Output of a DFT surrogate for materials that may not exist

Mg₂GeO₄ (110)/AlGaAs₂ (100) [zincblende (110)] stack, lattice match 3
functional: ML-r2SCAN+rVV10
remark: this method failed a lab check
work of separation: 1.92 J/m²

Ag [P63/mmc], dilute Ca solute
functional: ML-r²SCAN
heat of solution from its element: -0.42 eV

YMgAlSe₄ [Imma]
functional: ML-HSE06 with spin-orbit coupling where it matters, over all directions
electron effective mass: 0.238 electron masses

glassy Si–Al–O–N (31.7 at.% Si, 8.9 at.% Al, 24.3 at.% O and 35 at.% N)
functional: ML-r2SCAN with HSE06's shift
remark: a learned potential made the glass; this method failed a lab check
predicted Tauc gap: 5.04 eV

TlGaAl₂S₅ [Pna2₁], temperature: 300
functional: ML-r²SCAN
mean lattice thermal conductivity with one isotope of each element at 300 K by the Boltzmann equation in r2SCAN: 0.53 W/(m K)

Zn40Te7Se32S [I-4m2]
functional: ML-r2SCANh
remark: without LO-TO splitting
highest zone-center phonon: 267 cm⁻¹

Th₂Nb₃CuNi [P3̄m1]
functional: ML-r²SCAN
formation energy: -0.03 eV per atom

AgMg₂InSe₄ [I4̄2m], Sn at the In position, defect formation energy minimized over growth conditions
functional: ML-r2SCAN+rVV10 with HSE06 band edges
remark: further charges may be stable
formation energy with Fermi level in mid gap: 0.39 eV